ML estimates for possibly hypothetical materials (not simulated directly):

According to ML-DFT (r2SCAN), BaSiSeO6 [P312] has a bulk modulus K of 127 GPa. At the ML-DFT (r2SCAN) level, SrAcRh [Pnma] shows a shear modulus of 14.8 GPa. At the ML-r²SCAN+rVV10 with HSE06 band edges level, Sc(0001) bonded to ZnWO₄(010) shows an electron barrier height of 0.45 eV. According to ML-r²SCAN with hybrid band edges, amorphous La0.7Ti0.3O1N0.43 on 4H-SiC (remark: a learned potential made the glass; this method failed a lab check) has a conduction band offset Ec(La₀.₇Ti₀.₃O₁N₀.₄₃) − Ec(4H-SiC) of -0.07 eV. According to ML-r²SCAN+rVV10, V_O× in monoclinic Ta₆C₁₃O₁₂S₂ [Cc, monoclinic] (O-rich) has an E_f of 5.70 eV. According to an ML model of a dielectric-dependent hybrid + SOC, β-Al0.5In0.25Ga1.25O3/β-AlGaO3 on β-Al0.25Ga1.75O3(001) (remark: this method failed a lab check) has a conduction band offset Ec(β-AlGaO₃) − Ec(β-Al₀.₅In₀.₂₅Ga₁.₂₅O₃) of 0.74 eV. According to ML-DFT (r2SCAN), BiTa on top of a-SiO₂ (remark: a learned potential made the glass) has an ideal work of separation with unrelaxed surfaces of 0.07 J m⁻². At the ML-DFT (r2SCAN) level, triclinic Gd₄Hf₃O₁₂ [P-1, triclinic] shows a direction-averaged coefficient of linear thermal expansion (CLTE) at 300 K of 7.0 ppm/K. At the ML-r²SCAN+rVV10 with HSE06 band edges level, La_Hg in rhombohedral ordered Hg₀.₅Cd₀.₅Te₀.₅Se₀.₅ [R3m, rhombohedral] (defect formation energy minimized over growth conditions) (remark: further charges may be stable) shows a defect formation enthalpy with the Fermi energy at midgap of 1.39 eV. According to ML-r²SCAN, quasi-harmonic to first order, K2TiOS2 [P21/c] has a r2SCAN-calculated average linear thermal expansivity at T = 300 K of 23.1 ppm/K. According to ML-r²SCAN with HSE06's shift, amorphous Hf56Ta33Si11 oxide (remark: a learned potential made the glass; this method failed a lab check) has a predicted Eg (Tauc) of 4.98 eV. At the ML-DFT (r2SCAN) level, V_O× in triclinic YAgMo₂O₈ [P-1, triclinic] (O-rich) shows an E_f of 4.05 eV. At the ML-DFT (r2SCAN) level, largely disordered SnBe on top of a-ZrO₂, with 7 interfacial O atoms per nm² (remark: a learned potential made the glass; this method failed a lab check) shows a metal gate effective work function of 4.04 eV. According to ML-DFT (r2SCAN), monoclinic ordered Ca₅Mg₂.₅Hg₁.₅BeS₁₀ [P2₁/c, monoclinic] (remark: without LO-TO splitting) has a highest phonon wavenumber at q = 0 (without LO–TO splitting) of 549 cm⁻¹. At the ML-DFT (r2SCAN) level, trigonal NiPdAs₂ [P-3m1, trigonal] shows a bare plasma frequency ωpl of 6.08 eV. According to ML-r²SCAN+rVV10, tetragonal EuMnBi₂ [P4/nmm, tetragonal] has a direction-averaged coefficient of linear thermal expansion (CLTE) at 300 K of 16.3 ppm/K. At the ML-r²SCAN+rVV10 level, triclinic BaHgAs₂Se₅ [P1, triclinic] shows a valence-band hole effective mass of 1.02 m0. At the ML-r²SCANh level, hexagonal CaSnSi₃O₉ [P-6c2, hexagonal] shows an ε∞ of 2.66. At the ML-r²SCAN+rVV10 level, 2L-HgBi₂Se₄ (remark: this method failed a lab check) shows a work of separation of 0.365 J m⁻². According to ML-hybrid DFT (HSE06), monoclinic ordered Sr₀.₁₂₅Ca₀.₈₇₅Si₂O₅ [C2, monoclinic] has a predicted band-gap energy of 6.57 eV. According to ML-r²SCAN+rVV10 with HSE06 band edges, Pmmn RuB2(110) on R-3c Al2O3(0001) (remark: this method failed a lab check) has an electron barrier height of 4.83 eV. At the ML-r²SCAN+rVV10 level, tetragonal LaScPt₂Bi₄ [P4mm, tetragonal] shows a bare plasma frequency ωpl of 4.30 eV. According to ML-DFT (r2SCAN), monoclinic Sc₇Al₁₁NiAu₁₂(1 1 1) [Cm, monoclinic] has an electron work function of 4.03 eV. At the ML-r²SCAN+D4 level, ZrNbBi2 [P4mm] shows a bulk modulus K of 43.4 GPa. At the ML-r²SCAN with HSE06 band edges level, the TiC–SiGe(100) interface (remark: this method failed a lab check) shows an electron barrier height of 0.53 eV. According to ML-DFT (r2SCAN), tetragonal Y₄TiFe₅(1 0 5) [P4/mmm, tetragonal] has a surface formation energy of 1.14 J m⁻². At the ML-RPBE level, tetragonal Al₁₇Ga₂Rh₇(1 1 2) [I4/mcm, tetragonal] shows a RPBE adsorption energy of O of -1.55 eV. At the ML-r²SCAN+rVV10 level, rhombohedral Rb₄La₃YS₈ [R-3m, rhombohedral] shows a valence-band hole effective mass of 1.38 m0. At the ML-r²SCAN with HSE06's shift level, amorphous Te-As-Sr-Sb (10 at.% As, 10 at.% Sr and 3 at.% Sb, balance Te) (remark: a learned potential made the glass; this method failed a lab check) shows a predicted Eg (Tauc) of 0.69 eV. At the ML-DFT-PBEsol level, orthorhombic IrGa₆(1 0 0) [Ccce, orthorhombic] shows an electron work function of 4.41 eV. According to ML-DFT (r2SCAN), Be₃Y on top of a-HfO₂ (remark: a learned potential made the glass) has an ideal work of separation with unrelaxed surfaces of 3.30 J m⁻². According to ML-r²SCAN+rVV10, amorphous tin gallium germanium oxide (Ga/(Sn+Ga+Ge) = 0.22, Ge/(Sn+Ga+Ge) = 0.08) (remark: a learned potential made the glass) has a Young's modulus of elasticity of 126 GPa.